Surrogate-model predictions

| Compound | Method | Remark | Separation work [J/m²] |
|---|---|---|---|
| B-terminated TaB2(0001) covered by Ni(001) | ML-predicted r²SCAN+rVV10 | this method has passed no lab check, and failed one on pairs that react | 4.69 |